Estimates only: a machine-learned model predicted what each named method would give, and no value below is a calculation or measurement. Some random noise has been added.

The value we adopt for the estimated r²SCAN segregation energy (negative when the best interface site is more stable than a site inside the semiconductor) of the PtGe2/Si(110) interface with a substitutional In atom (remark: an idealized interface) is about -1.7 eV.
Estimated segregation energy per atom (most stable interface position minus a position inside the semiconductor) for Te substituting for Si at the interface of Si(110) with an overlayer of Pd (fcc) (remark: an idealized interface) (estimated r²SCAN): -2.37 eV.
In estimated r²SCAN, the bulk-to-interface transfer energy (dopant energy at the best interface site minus that in the semiconductor) associated with an interface between Ni3Ge (Cu3Au type) and Si(001) containing the P-on-Si substitution (remark: an idealized interface) is about -0.4 eV.
With estimated HSE06, the total binding energy (neutral cluster relative to all its separate neutral parts, positive if bound) for a vacant site bordered by three Se and one Mg in substitutional positions in silicon is 9.97 eV.
With exchange and correlation described by estimated r²SCAN, the minimum segregation energy (interface minus semiconductor interior, at the most favourable site) for the Hf3Si2/Si(001) heterointerface hosting interstitial Zr (remark: an idealized interface) is -2.62 eV.
According to estimated HSE06, the binding energy of the complex (neutral defects, isolated defects minus complex) for the carbon–palladium complex (C_i–Pd_Al) in θ-Al2O3 (C2/m, monoclinic) equals 2.71 eV.
The short answer is that the estimated r²SCAN minimum segregation energy (interface minus semiconductor interior, at the most favourable site) for the Cu interstitial at the interface that SiGe(110) forms with PdCu3 (remark: an idealized interface) is -1.6 eV.
The estimated r²SCAN impurity-modified work of separation for Ga(010) on molybdenum disilicide-structured WSi2(001) with 0.20 ML of P trapped beneath the film (remark: not checked against measurements) is 1.3 J m-2.
